Machine-learning estimates, not calculations

| crystal | system | theory | result |
|---|---|---|---|
| wurtzite GaN | Nb on Ga's site next to Si on Ga's site | surrogate HSE06 | neutral-state association energy 0.13 eV |
| monoclinic HfO2 | I on O's site next to W on Hf's site | surrogate HSE06 | energy released by the reaction I_O(-1) + W_Hf(-1) + e⁻ → I_O–W_Hf(-3) 1.87 eV |
| diamond cubic Si | complex of O replacing a Si atom and interstitial Na | ML-predicted HSE06 | binding energy of the -1 complex 1.44 eV |
| 4H-silicon carbide | complex of a substitutional tellurium impurity at the carbon site and a substitutional vanadium impurity at the silicon site | surrogate HSE06 | binding energy for Te_C[+2] + vanadium_Si[0] → (Te_C-vanadium_Si)[+2] (> 0 is attractive) 1.06 eV |